Pb(111) on Zr-ended SrZrO3(101) (orthorhombic perovskite structure) was studied in ML-r²SCAN+rVV10 (remark: this method failed a lab check), where its work of adhesion (capped at twice the metal surface energy) equals 0.6 J m⁻².

Within ML-r²SCAN+rVV10, Tl(0001) on an orthorhombic perovskite-type NaTaO3(010) substrate (remark: this method failed a lab check) is found to have a work of adhesion (capped at twice the metal surface energy) of 0.41 J m⁻².